Estimates from a network trained on simulations for real and hypothetical materials (not calculations).

ML-r²SCAN predicts that CuHgSeCl (Pbam, #55) (remark: without LO-TO splitting) has a highest phonon wavenumber at q = 0 (without LO–TO splitting) of 266 cm^-1. ML-r2SCAN with HSE06 band edges predicts that H-terminated diamond (100) contacted by Cr$_{3}$Si (remark: this method failed a lab check) has an E$_{c}$ − E$_{F}$ at the interface of 4.91 eV. ML-HSE06 gives a vanadium interstitial in AgVO$_{3}$ (silver metavanadate) (Cm, #8) (remark: further charges may be stable) a (1+/0) donor level above the valence band of 1.91 eV. ML-r²SCAN predicts that MgIn on amorphous Al2O3 (remark: a learned potential made the glass) has an unrelaxed W$_{ad}$ of 1.42 J/m².